Be4B/InAlP2(001) contact / ML-r²SCAN with HSE06 band edges (remark: this method failed a lab check) / barrier height Φ_Bp: 1.36 eV
ErAu/InGaAs2(110) contact / ML-r²SCAN with HSE06 band edges (remark: this method failed a lab check; 4f levels left out) / barrier height Φ_Bp: 0.73 eV
Be5Au/O-terminated diamond(001) contact / ML-r²SCAN with HSE06 band edges (remark: this method failed a lab check) / barrier height Φ_Bp: 2.35 eV
Pd2As/O-terminated diamond(001) contact / ML-r²SCAN with HSE06 band edges (remark: this method failed a lab check) / barrier height Φ_Bp: 2.20 eV
Nb2AlC/AlGaN2(000-1) contact / ML-r²SCAN with HSE06 band edges (remark: this method failed a lab check) / barrier height Φ_Bp: 2.77 eV
ZrTe3/Si(001) contact, with interfacial Sb / ML-r²SCAN with HSE06 band edges (remark: this method failed a lab check) / barrier height Φ_Bp: 0.86 eV
ScAu/Ge(111) contact / ML-r²SCAN with HSE06 band edges (remark: this method failed a lab check) / barrier height Φ_Bp: 0.28 eV
Ru2P/InGaP2(110) contact / ML-r²SCAN with HSE06 band edges (remark: this method failed a lab check) / barrier height Φ_Bp: 0.96 eV
Rh on diamond(111) / ML-r²SCAN with HSE06 band edges (remark: this method failed a lab check) / barrier height Φ_Bp: 1.07 eV
PdCu3/InGaP2(001) contact / ML-r²SCAN with HSE06 band edges (remark: this method failed a lab check) / barrier height Φ_Bp: 0.84 eV
VSn2/In2AsP(001) contact / ML-r²SCAN with HSE06 band edges (remark: this method failed a lab check) / barrier height Φ_Bp: 0.73 eV
Ta2Ni/ZnS(110) contact / ML-r²SCAN with HSE06 band edges (remark: this method failed a lab check) / barrier height Φ_Bp: 2.21 eV
Ta2Co on AlN(000-1) / ML-r²SCAN with HSE06 band edges (remark: this method failed a lab check) / barrier height Φ_Bp: 3.61 eV
Au5Sn on CdS(10-10) / ML-r²SCAN with HSE06 band edges (remark: this method failed a lab check) / barrier height Φ_Bp: 1.72 eV
LaIr2/β-Ga2O3(-201) contact / ML-r²SCAN with HSE06 band edges (remark: this method failed a lab check) / barrier height Φ_Bp: 4.25 eV
Co2Si/Si(110) contact, with interfacial Sr / ML-r²SCAN with HSE06 band edges (remark: this method failed a lab check) / barrier height Φ_Bp: 0.76 eV
IrSn2/AlP(001) contact / ML-r²SCAN with HSE06 band edges (remark: this method failed a lab check) / barrier height Φ_Bp: 1.43 eV
RuO2 on AlGaN2(10-10) / ML-r²SCAN with HSE06 band edges (remark: this method failed a lab check) / barrier height Φ_Bp: 1.65 eV
TaPt2/α-Ga2O3(0001) contact / ML-r²SCAN with HSE06 band edges (remark: this method failed a lab check) / barrier height Φ_Bp: 4.00 eV
CaAu5 on AlGaAs2(110) / ML-r²SCAN with HSE06 band edges (remark: this method failed a lab check) / barrier height Φ_Bp: 0.74 eV
VIr3/N-terminated diamond(110) contact / ML-r²SCAN with HSE06 band edges (remark: this method failed a lab check) / barrier height Φ_Bp: 2.65 eV
AuCu3/InP(001) contact / ML-r²SCAN with HSE06 band edges (remark: this method failed a lab check) / barrier height Φ_Bp: 0.92 eV
TiCu2Al/GaP(110) contact / ML-r²SCAN with HSE06 band edges (remark: this method failed a lab check) / barrier height Φ_Bp: 1.17 eV
RhTe2/F-terminated diamond(110) contact / ML-r²SCAN with HSE06 band edges (remark: this method failed a lab check) / barrier height Φ_Bp: 4.08 eV
TiGa3/Si(111) contact / ML-r²SCAN with HSE06 band edges (remark: this method failed a lab check) / barrier height Φ_Bp: 0.69 eV
W/ZnO(0001) contact / ML-r²SCAN with HSE06 band edges (remark: this method failed a lab check) / barrier height Φ_Bp: 3.00 eV
Pt5Ga3/N-terminated diamond(001) contact / ML-r²SCAN with HSE06 band edges (remark: this method failed a lab check) / barrier height Φ_Bp: 2.01 eV
Mo2C/Ga2AsP(110) contact / ML-r²SCAN with HSE06 band edges (remark: this method failed a lab check) / barrier height Φ_Bp: 0.92 eV
Nb3Ga2/SiGe(001) contact / ML-r²SCAN with HSE06 band edges (remark: this method failed a lab check) / barrier height Φ_Bp: 0.47 eV
TiRh3/ZnO(0001) contact / ML-r²SCAN with HSE06 band edges (remark: this method failed a lab check) / barrier height Φ_Bp: 2.97 eV
VP/AlGaN2(0001) contact / ML-r²SCAN with HSE06 band edges (remark: this method failed a lab check) / barrier height Φ_Bp: 2.63 eV
Ir2P/SiGe(001) contact / ML-r²SCAN with HSE06 band edges (remark: this method failed a lab check) / barrier height Φ_Bp: 0.31 eV